ML estimates for real and hypothetical materials (not simulated directly):

Calculations on Fe2TaAsO6 [R-3] with ML-r2SCAN+U+rVV10 yield a modulus of rigidity of 34.7 GPa.

With ML-r2SCAN+rVV10, we obtain for AgH20C12N3O4 [Pnma] a hole effective mass mh* of 5.6 m_0.

With ML-r2SCAN+rVV10, we obtain for TlInP2Se7 [C2] a me* of 0.75 m_0.

Calculations on a-B2Ca2O5 on top of 4H-SiC with ML-r2SCAN with hybrid band edges (remark: a learned potential made the glass; this method failed a lab check) yield an electron injection barrier of 1.02 eV.

With ML-r2SCAN+rVV10, we obtain for a (001)-oriented surface of Ba6ZnN2 [C2/m] a surface energy per unit area of 0.30 J/m^2.

Calculations on dibarium germanate [P21/m] with ML-r2SCAN+rVV10, without spin-orbit coupling, averaged at 300 K, over all directions yield an average effective mass of holes of 4.7 m_0.

Calculations on La5Sn3S [P63/mcm] with ML-r²SCAN yield a predicted E_gap of 0.00 eV.

With ML-r2SCAN+rVV10 with HSE06 band edges, we obtain for Fdd2 PtF4(100) on P4/ncc Sr3SiO5(110) a valence-band offset (film minus the substrate) of -1.30 eV.

Calculations on BaZr0.75Sn0.25O3/NaTa0.25Nb0.75O3, pseudomorphic on KTa0.5Sb0.5O3(001) with an ML model of a dielectric-dependent hybrid with spin–orbit coupling (remark: this method failed a lab check) yield a conduction-band offset (second layer minus the first layer) of -2.07 eV.

With ML-r²SCAN, we obtain for Zn in Au at 600 K a free energy of solute segregation to grain boundaries of -0.19 eV.

With ML-RPBE, we obtain for a (001)-oriented surface of Au2Cd [Cmcm] an E_ads of OOH (RPBE) of 4.24 eV.

Calculations on amorphous tin-aluminum-selenium (10 at.% Sn, 8 at.% Al and 82 at.% Se) with ML-r2SCAN with HSE06's shift (remark: a learned potential made the glass; this method failed a lab check) yield a predicted Tauc gap of 1.29 eV.

With ML-r²SCAN, we obtain for a crystalline SiRe/a-Al2O3 gate stack (remark: a learned potential made the glass) a rigid work of separation of 1.57 J/m^2.

With ML-r²SCAN, we obtain for CaH3Br3 [P21/c] a formation energy from the elements of -1.10 eV atom⁻¹.

With ML-r²SCAN, we obtain for the ZrCu5/O-terminated diamond (100) interface an interfacial energy σ of -3.90 J/m^2.

Calculations on PbSnO3/SrHf0.5Sn0.5O3 on Al0.5Bi0.5LuO3(001) with an ML model of a dielectric-dependent hybrid with spin–orbit coupling (remark: this method failed a lab check) yield a conduction-band offset (second layer minus the first layer) of 2.64 eV.